| formula | symmetry | system | method | antisite pair formation energy (nearby sites) [eV] |
|---|---|---|---|---|
| TaMo3 | Fm-3m | interchange of one Ta atom and one Mo atom, charge: 0 | ML-DFT (r2SCAN) | 0.09 |
| ZnB2SnP4 | I-42m | B and Sn on each other's sites, charge: 0 | ML-DFT (r2SCAN) | 1.38 |
| CrAl | P213 | interchange of one Cr atom and one Al atom, charge: 0 | ML-DFT (r2SCAN) | 1.01 |
| Ba2Al7Ge | P-4m2 | interchange of one Ba atom and one Ge atom, charge: 0 | ML-DFT (r2SCAN) | 3.17 |
| Zr3TaNi2 | Fmm2 | Ni and Zr on each other's sites, charge: 0 | ML-DFT (r2SCAN) | 1.90 |
| Sc2Ti7N10 | Cmm2 | interchange of one N atom and one Ti atom, charge: 0 | ML-DFT (r2SCAN) | 8.81 |
| CaLa2Si2 | P4/mbm | Si and Ca on each other's sites, charge: 0 | ML-DFT (r2SCAN) | 3.08 |
| HfIn7Si3 | Pnma | interchange of one Si atom and one Hf atom, charge: 0 | ML-DFT (r2SCAN) | 1.89 |